Approximate values from a learned model for known or invented materials

Task: estimate the ML-r2SCAN result for the (110) cubic RhMn2Ti surface (Fm-3m).
Answer: work function Φ 4.3 eV

Q: What does ML-r2SCAN give for a-B35Ga20Te45 (remark: a learned potential made the glass)?
A: The low-frequency dielectric constant is 15.

Task: estimate the ML-r2SCAN result for the (010) monoclinic WZn2O5 surface (Pc).
Answer: ionization energy 7.0 eV

Task: estimate the ML-r²SCAN+rVV10 result for cubic Cd7MgSe8 (F-43m).
Answer: estimated band-gap energy 1.3 eV

Q: What does ML-r²SCAN+rVV10 give for the (110) cubic CuBr surface (F-43m)?
A: The ionization energy is 5.2 eV.

Q: What does ML-r2SCAN give for amorphous 79SiO2–21SrO (mol%) (remark: a learned potential made the glass)?
A: The estimated bandgap with tail states is 4.3 eV.

Task: estimate the ML-r²SCAN+rVV10 result for In4SiS4 (Cc) (remark: without LO-TO splitting).
Answer: highest-frequency Γ mode without LO–TO splitting 510 cm⁻¹

Q: What does ML-r2SCAN give for hexagonal Ta7Cu3O19 (P6_3/m)?
A: The estimated band-gap energy is 1.5 eV.

Q: What does ML-r²SCAN with hybrid band edges give for P2O5 on a Ge substrate (remark: a learned potential made the glass; this method failed a lab check)?
A: The conduction band step from the semiconductor to the insulator is 4.5 eV.

Q: What does ML-r2SCAN give for the (031) triclinic W3La4O12 surface (P-1) (from the bulk band edges)?
A: The ionization energy is 3.8 eV.

Q: What does ML-RPBE give for the (310) cubic Au2Ni6Ga3In5Sc10 surface (P-43n)?
A: The DFT-RPBE adsorption energy E_ads of N is -1.8 eV.

Task: estimate the ML-r²SCAN with HSE06 band edges result for Sb incorporated on the Te sublattice in cubic Zn3Ca3Te2O12 (Ia-3d) (optimal growth conditions for forming the defect) (remark: further charges may be stable).
Answer: defect formation energy with E_F halfway between the VBM and CBM 0.4 eV

Q: What does ML-r2SCAN give for monoclinic Zn11AuCa (C2/m)?
A: The electrical resistivity at 300 K is 14 μΩ cm.

Q: What does ML-PBEsol give for Fe3Ir3B2Sb (P42/mcm)?
A: The compression modulus is 225 GPa.

Task: estimate the ML-r²SCAN with hybrid band edges result for Sn0.6B0.4O1.8 on a 4H-SiC substrate (remark: a learned potential made the glass; this method failed a lab check).
Answer: conduction band step from the semiconductor to the insulator -1.1 eV

Task: estimate the ML-r2SCAN result for Al2O3 with a largely disordered MoTl overlayer, with 4.5 O/nm² at the interface (remark: a learned potential made the glass; this method failed a lab check).
Answer: effective work function 4.7 eV

Q: What does ML-r2SCAN give for BaGd4MgHgO9 (P31m) (remark: without LO-TO splitting)?
A: The highest-frequency Γ mode without LO–TO splitting is 624 cm⁻¹.

Task: estimate the ML-r²SCAN+rVV10 with HSE06 band edges result for cubic C(100) on hexagonal SrAs(10-10).
Answer: valence band step from the substrate to the film -0.8 eV

Q: What does ML-HSE06 give for Se vacancy in NaAlSe2 (I-42d) (remark: further charges may be stable)?
A: The (0/-) acceptor level above the valence band is 3.4 eV.

Task: estimate the ML model of a dielectric-dependent hybrid + spin-orbit coupling result for the KxNa1−xNbO3 (x = 0.5)/BaxSr1−xTiO3 (x = 0.5) heterojunction, strained to PrScO3 (001) (remark: this method failed a lab check).
Answer: conduction band step from the first layer to the second layer 0.4 eV

Task: estimate the ML-r2SCAN result for the (001) tetragonal Ga2SiTe surface (I-42d) (from the bulk band edges).
Answer: ionization energy 4.7 eV

Task: estimate the ML-r2SCAN result for the (101) orthorhombic PrThSn4B2Pt4 surface (Amm2).
Answer: work function Φ 4.1 eV

Q: What does an ML model of the study of adsorption in HSE06 (starting from r²SCAN+rVV10's structures) give for the (001) tetragonal MnNb2Ta2 surface (I4/mmm)?
A: The E_ads(O) from HSE06 is -2.3 eV.

Q: What does ML-r2SCAN give for orthorhombic RuN6C2 (Fmm2)?
A: The heat of formation is 0.3 eV atom⁻¹.